Estimates for ideal, clean interfaces

With ML-predicted r2SCAN+rVV10, we obtain for Fm-3m Pd(100) on I-42d CdGeAs2(101) (remark: this method failed a lab check: work of separation) a work of interfacial separation of 2.46 J/m^2.
Calculations on Zr$_5$Te$_4$(110) grown on tetragonal BaTiO$_3$(100) with ML-predicted r2SCAN+rVV10 (remark: this method failed a lab check: work of separation) yield a work of interfacial separation of 1.32 J/m^2.
Calculations on Mo$_2$GaC(10$\bar{1}$2) grown on TeO$_2$(101) with ML-predicted r2SCAN+rVV10 (remark: this method failed a lab check: work of separation) yield a work of interfacial separation of 1.49 J/m^2.
Calculations on MnIr(110) grown on AlAs(110) with ML-predicted r2SCAN+rVV10 (remark: this method failed a lab check: work of separation) yield a work of interfacial separation of 2.53 J/m^2.
With ML-predicted r2SCAN+rVV10, we obtain for V$_2$GaC(0001) grown on CrB(010) a work of interfacial separation of 5.82 J/m^2.
With ML-predicted r2SCAN+rVV10, we obtain for P4/mmm MnPt(001) on P4/mmm BaNb7O9(001) a work of interfacial separation of 2.32 J/m^2.
Calculations on SrPd$_2$(100) grown on NbAs(001) with ML-predicted r2SCAN+rVV10 yield a work of interfacial separation of 2.96 J/m^2.
Calculations on Nb(110) grown on CsS(011) with ML-predicted r2SCAN+rVV10 (remark: this method failed a lab check: work of separation) yield a work of interfacial separation of 1.79 J/m^2.